# Approximate values from a learned model for real and hypothetical materials (not first-principles results)

With ML-r²SCAN, we obtain for MgNi12Ga3 [P4/mmm] a formation enthalpy of -0.2 eV per atom. Calculations on Cs2Sr2ZnAg4I12 [Pnma] with ML-r²SCAN yield a formation enthalpy of -1.1 eV per atom. With ML-r²SCAN, we obtain for SrNb3Cd5 [Cmcm] a formation enthalpy of 0.0 eV per atom. Calculations on CsRbBaSnBi$_2$ [#44] with ML-r²SCAN yield a formation enthalpy of -0.7 eV per atom.